We used a machine-learned model to estimate what the named method would give for every value below; these are not calculations or measurements. Some random noise has been added.

The ML-predicted r2SCAN value of the relaxed separation energy per unit area for the Ag(001)/Al-terminated Ti2AlN(0001) interface after the addition of B at an areal density of 5.5 nm^-2 (remark: not checked against measurements) is about 1.1 J/m^2.
The ML-predicted r2SCAN+rVV10 result for the relaxed work of separation of Co(0001) on Sr-terminated SrHfO3(101) with N at 0.21 monolayer coverage between them (remark: this method failed a lab check: a work of adhesion's change between two substrates) is 1.37 J/m^2.
The ML-predicted r2SCAN separation energy per unit area (after relaxation, impurity kept on the side that minimizes the energy) for the Au(001)/Nb2C(01-12) junction incorporating S at a dose of 1.2e15 cm^-2 (remark: not checked against measurements) is about 0.47 J/m^2.
Our ML-predicted r2SCAN estimate of the relaxed separation work for SrSnO3(001) coated with Pd(111), with C at 5.4 atoms per nm² at the boundary (remark: not checked against measurements) is about 1.7 J/m^2.
With ML-predicted r2SCAN+rVV10, the impurity-modified work of separation for K(110) on N-terminated Ta2N(0001) with 12.4 atoms of Zr per square nanometre between them (remark: this method has passed no lab check, and failed one on pairs that react) is 0.9 J/m^2.
If you need the impurity-modified work of separation for CaF2(111) covered first with 8.9 S atoms per square nanometre and then with Rh(001) (remark: this method failed a lab check: a work of adhesion's change between two substrates), ML-predicted r2SCAN+rVV10 gives 0.4 J/m^2.
The ML-predicted r2SCAN+rVV10 value of the work of adhesion (energy per area to part the interface into relaxed surfaces, leaving the impurity where the energy is lower) for ScB2(10-11) coated with Ca(001), with 4.8 F atoms per square nanometre at the boundary (remark: this method has passed no lab check, and failed one on pairs that react) is 1.97 J/m^2.
The predicted relaxed interfacial work of separation for Fe(110)/CaO(001) with Cr impurities at 3.5e14 cm⁻² between film and substrate (remark: not checked against measurements), using ML-predicted r2SCAN, is 1.7 J/m^2.
For Pd(001) on RuO2(101) with 1/4 ML of S where the two meet (remark: not checked against measurements), ML-predicted r2SCAN gives the relaxed work of separation (cost per unit area of detaching the film, with the impurity on the more favourable face) as 0.8 J/m^2.
System: the Co(0001)/Ta-terminated tungsten carbide-structured TaN(10-11) interface after the addition of Cl impurities at 2.5e14 cm⁻² (remark: not checked against measurements); functional: ML-predicted r2SCAN; impurity-modified work of separation: 1.9 J/m^2.
According to ML-predicted r2SCAN, the relaxed separation energy per unit area for an overlayer of Au(111) on TiN(110) with 4.6 atoms/nm² of H at the buried interface (remark: not checked against measurements) equals about 1.5 J/m^2.
When an overlayer of Ir(111) on CeO2(111) with 9.0e14 B atoms per square centimetre at the buried interface (remark: not checked against measurements) is treated with ML-predicted r2SCAN, the relaxed adhesion energy (work per area to split the interface, minimized over which surface keeps the impurity) is 3.0 J/m^2.
In the case of the interface between Co(0001) and WO3(001) containing F at an areal density of 12.9 nm^-2 (remark: not checked against measurements), the relaxed work of separation from ML-predicted r2SCAN is 0.04 J/m^2.
In this work, the relaxed adhesion energy (work per area to split the interface, minimized over which surface keeps the impurity) for the interface between AgMg(110) and baddeleyite-structured ZrO2(111) containing S at a coverage of 2/3 ML (remark: this method failed a lab check: a work of adhesion's change between two substrates) at the ML-predicted r2SCAN+rVV10 level is 0.7 J/m^2.
The work of separation (relaxed, with the impurity staying on whichever surface gives the lower energy) obtained with ML-predicted r2SCAN+rVV10 for the Al3Sc(111)/C49-structured TiSi2(001) interface after the addition of 10.5 atoms/nm² of B (remark: this method has passed no lab check, and failed one on pairs that react) is 2.5 J/m^2.
The ML-predicted r2SCAN+rVV10 value of the relaxed work of separation (impurity left on the energetically preferred surface) for Au(001) on WO3(001) with 1.4e15 atoms/cm² of O where the two meet (remark: this method failed a lab check: a work of adhesion's change between two substrates) is 0.3 J/m^2.
ML-predicted r2SCAN puts the relaxed film-substrate work of separation for Au(111)/PdSi(111) with an amount of F equivalent to 0.94 ML between film and substrate (remark: not checked against measurements) at 0.03 J/m^2.
For the relaxed adhesion energy (work per area to split the interface, minimized over which surface keeps the impurity) of Mo-terminated Mo2B(001) coated with In(101), with Cl at an areal density of 4.9 nm^-2 at the boundary (remark: not checked against measurements), ML-predicted r2SCAN yields about 0.7 J/m^2.
